# Values estimated by a neural network for materials that may not exist (not first-principles results)

Cs4SrBr6 [No. 167], carriers: both; ML-HSE06 with spin-orbit coupling where it matters; CBM effective mass: 0.4 m_0